## Cu2MgHfTe4 (space group P-42m)
ML-HSE06 results
estimated energy band gap: 2.09 eV

## Be1 Cl4 Cu2 (space group P4̄2m, tetragonal)
ML-HSE06 results
estimated energy band gap: 3.93 eV

## Cu3 Fe2 In3 La2 Nb1 Re1 (space group F4̄3m, cubic)
ML-HSE06 results
estimated energy band gap: 0.00 eV

## C₂₂H₂₄Cl₂Ru₂O₄ (space group P1̄, triclinic)
ML-HSE06 results
estimated energy band gap: 3.25 eV